Machine-learning estimates, not calculations

crystal, symmetry, case, method, remark, result
polar orthorhombic HfO2, "Pca21, no. 29", complex of substitutional scandium on the hafnium site and nitrogen at an interstitial site, ML-estimated HSE06, -, E_bind (positive = bound) for Sc_Hf^-1 + N_i^+3 → (Sc_Hf–N_i)^+2 1.13 eV
4H-CSi, "P63mc, no. 186", complex of substitutional nitrogen on the silicon site and substitutional sulfur on the carbon site, ML-HSE06, -, E_bind (positive = bound) for neutral defects 3.06 eV
α-Al2O3, -, complex of substitutional phosphorus on the oxygen site and substitutional tungsten on the aluminum site, ML-predicted HSE06, -, E_bind (positive = bound) for P_O^+1 + W_Al^+2 → (P_O–W_Al)^+3 0.99 eV
SeZn, -, complex of substitutional aluminum on the zinc site and cobalt at an interstitial site, ML-estimated HSE06, -, E_bind (positive = bound) for Al_Zn^+1 + Co_i^0 + e⁻ → (Al_Zn–Co_i)^0 0.2 eV
CuAu-I ordered In0.5Ga0.5As, -, "complex of substitutional silicon on the arsenic site and substitutional tantalum on the gallium site, an ordered alloy", ML-estimated HSE06, -, E_bind (positive = bound) for Si_As^-1 + Ta_Ga^+2 → (Si_As–Ta_Ga)^+1 0.79 eV
alpha-quartz O2Si, -, complex of substitutional sulfur on the oxygen site and substitutional tellurium on the oxygen site, ML-predicted HSE06, -, E_bind (positive = bound) for S_O^0 + Te_O^0 → (S_O–Te_O)^0 0.39 eV
β-N4Si3, -, complex of hydrogen at an interstitial site and potassium at an interstitial site, ML-predicted HSE06, -, E_bind (positive = bound) for H_i^-1 + K_i^-1 → (H_i–K_i)^-2 0.02 eV
anatase TiO2, I41/amd, Re on Ti's site next to interstitial F, ML-HSE06, shallow levels aren't counted, ε(+4/+3) − E_v 0.57 eV
InP, -, "germanium diffusing interstitially, charge state +4", surrogate r2SCAN, -, migration barrier 1.9 eV
GaInO4Zn, "P2/m, no. 10", "complex of substitutional magnesium on the gallium site and chromium at an interstitial site, an ordered alloy", surrogate HSE06, shallow levels aren't counted, E_c − ε(+1/0) 0.58 eV
wurtzite ZnO, P63mc, I on O's site next to Sn on Zn's site, ML-HSE06, -, E_bind (positive = bound) for Fermi level in the middle of the gap -1.19 eV
diamond-cubic Ge, Fd-3m, P on Ge's site next to interstitial K, surrogate HSE06, -, E_bind (positive = bound) for Fermi level in the middle of the gap -0.29 eV
m-O2Zr, -, complex of substitutional chlorine on the oxygen site and copper at an interstitial site, surrogate HSE06, -, E_bind (positive = bound) for Cl_O^+1 + Cu_i^+3 → (Cl_O–Cu_i)^+4 -0.13 eV
monoclinic Ga2O3, -, complex of substitutional carbon on the oxygen site and substitutional nitrogen on the oxygen site, estimated HSE06, -, E_bind (positive = bound) for C_O^+4 + N_O^0 → (C_O–N_O)^+4 1.74 eV
Si, -, complex of the silicon self-interstitial and the silicon self-interstitial, surrogate HSE06, shallow levels aren't counted, ε(+1/0) − E_v 0.37 eV
alpha-quartz GeO2, P3121, Al on Ge's site next to Li on Ge's site, ML-HSE06, -, E_bind (positive = bound) for Al_Ge^0 + Li_Ge^+1 → (Al_Ge–Li_Ge)^+1 1.63 eV